Estimates, from a fitted model

# ML-estimated formation enthalpy [eV/at.]; ML-estimated bulk modulus [GPa]; ML-estimated Debye temperature [K]
TmBr3 = -2.2 17.3 139
Pd8Ti = -0.30 192 301
rubidium arsenate = -2.0 33.9 229
La2Y11Ga36 = -0.59 75 301
In0.7Pd1.3 = -0.58 142 232
ErSi1.2525Ga0.4175 = -0.69 93 353
YGe3 = -0.53 78 326
Tb2HgBr2O3 = -2.6 56 197